Machine-learning estimates, not calculations

Calculations on B at a Hf site next to I at an O site in monoclinic HfO2 with ML-HSE06 yield a binding energy (positive if they attract) (B_Hf(-1) + I_O(-1) → B_Hf–I_O(-2)) of 2.88 eV.